Machine-learning estimates, not calculations

iridium(001)–PtCoO2(11−20) interface by ML-estimated r2SCAN+rVV10 (remark: this method has passed no lab check, and failed one on pairs that react) => work of separation 3.06 J/m²
hexagonal molybdenum monocarbide (10-10)/rhombohedral B13C2(0001) interface by ML-estimated r2SCAN+rVV10 => work of separation 4.61 J/m²
monoclinic Pd5B2(201)/orthorhombic AuSn4(010) interface by ML-estimated r2SCAN+rVV10 => work of separation 2.19 J/m²
Pm-3m LuMg(100) on P63/mmc Co(10-10) by ML-estimated r2SCAN+rVV10 => work of separation 3.6 J/m²
hexagonal sodium arsenide (10-10)/rhombohedral barium hexafluoronickelate(IV) (11-20) interface by ML-estimated r2SCAN+rVV10 => work of separation 2.08 J/m²
monoclinic niobium diarsenide (10-1)/orthorhombic scandium monogermanide (111) interface by ML-estimated r2SCAN+rVV10 => work of separation 1.72 J/m²
orthorhombic chrome carbide (001)/MAX-phase V2GaC(10-10) interface by ML-estimated r2SCAN+rVV10 => work of separation 3.29 J/m²
bct indium(101)/Chevrel-phase Mo3Te4(10-11) interface by ML-estimated r2SCAN+rVV10 => work of separation 0.89 J/m²
face-centered cubic gold(111)/FeB-type titanium monoboride (101) interface by ML-estimated r2SCAN+rVV10 => work of separation 4.16 J/m²
Pa-3 PdAs2(100) on Fm-3m Ca(100) by ML-estimated r2SCAN+rVV10 => work of separation 2.09 J/m²
fluorite-type PtIn2(110)/tetragonal dihafnium silicide (001) interface by ML-estimated r2SCAN+rVV10 => work of separation 3.11 J/m²
tetragonal titanium aluminide (001)/B2 TmTl(111) interface by ML-estimated r2SCAN+rVV10 => work of separation 2.83 J/m²
hexagonal zinc(10-10)/tetragonal pentatantalum trisilicide (211) interface by ML-estimated r2SCAN+rVV10 => work of separation 3.12 J/m²
cubic V3Sb(110)/tetragonal Ba2Nb5O9(001) interface by ML-estimated r2SCAN+rVV10 => work of separation 3.08 J/m²
rhombohedral RbTbSe2(0001)/cubic germanium telluride (111) interface by ML-estimated r2SCAN+rVV10 => work of separation 0.54 J/m²
cubic LuPd(111)/trigonal Ni2In3(01-11) interface by ML-estimated r2SCAN+rVV10 => work of separation 2.42 J/m²